# Learned estimates of DFT results (not first-principles results)

orthorhombic CaScAgSe3 (calcium scandium silver selenide) (Cmcm, #63) by ML-r²SCAN → r2SCAN Eg w/o SOC 1.2 eV
cubic Ba2CuTaO6 (barium copper tantalum oxide) (Fm-3m, #225) by ML-r²SCAN and HSE06 → optical birefringence 0.00
P9H7C3O2 (Pm), at 300 K by ML-r²SCAN → thermal-conductivity-weighted median phonon group velocity 2.4 km s⁻¹
orthorhombic CaCu5Al7 intermetallic (Imm2, #44) by ML-r²SCAN → Im ε_inter at ħω = 1.5 eV 31
KMgF3(110) covered by CuAu(101) by ML-r²SCAN+rVV10 (remark: this method failed a lab check) → work of adhesion (limited to the metal's work of cohesion) 0.49 J/m²
rhombohedral Nb6Mg7 intermetallic (R-3m, #166) by ML-r²SCAN → minimum plasma frequency 2.0 eV
triclinic BaFeCuHSe4 (P1, #1) by ML-r²SCAN+U shifted to the HSE06 gap → Abbe number 6.2
tetragonal Tl9BiTe6 (thallium bismuth telluride) (I4/m, #87), at 300 K by ML-r²SCAN+rVV10 → lattice thermal conductivity along [001] 0.5 W m⁻¹ K⁻¹
La2Ni4AlSn3 (P-4m2) by ML-r²SCAN → Im ε_inter at ħω = 1 eV 22
triclinic Pt4Cu3Au intermetallic (P-1, #2) by ML-r²SCAN → Im ε_inter at ħω = 5 eV 5.4
trigonal Sr3SeTe2 (P-3m1, #164) by ML-r²SCAN+rVV10 → first-moment Debye temperature 199 K
Pu3MgAgF15 (P312) by ML-r²SCAN+U+rVV10 and HSE06 → reflectance R (hν < Eg) 0.049
rhombohedral Ca3Cu(CN)3 (R3, #146) by ML-r²SCAN + spin-orbit coupling → conduction-band spin splitting 0 meV
orthorhombic barium monoaluminate (Cccm, #66) by ML-r²SCAN+rVV10 and r²SCAN → electron polaron binding energy 142 meV
orthorhombic lanthanum orthotellurate (P2_12_12_1, #19) by ML-r²SCAN → Poisson's ratio 0.31
tetragonal ZnBeSe2 (zinc beryllium selenide) (I-42d, #122) by ML-r²SCAN → largest shear piezoelectric strain coefficient 1.4 pC/N